Estimated by a model fitted to DFT

According to ML-predicted HSE06, an interstitial Li atom with Se occupying one N site as its nearest neighbour in wurtzite GaN (P63mc) has a binding energy (positive if they attract) (Se_N(+1) + Li_i(+1) → Se_N–Li_i(+2)) of -0.35 eV. At the estimated HSE06 level, substitutional N on the As site as a nearest neighbour of Cl substituting for As in zinc-blende GaAs (F-43m) shows a binding energy in the neutral charge state of 0.38 eV. According to ML-HSE06, a nearest-neighbor pair of a fluorine interstitial and carbon substituting for silicon in 3C-SiC has a binding energy (positive if they attract) (C_Si(0) + F_i(+1) → C_Si–F_i(+1)) of 1.24 eV. According to ML-predicted HSE06, the nearest-neighbour configuration of one Te atom in place of a host O atom and O substituting for Hf in ferroelectric orthorhombic HfO2 has an association energy for O_Hf(0) + Te_O(+2) → O_Hf–Te_O(+2) of 3.11 eV.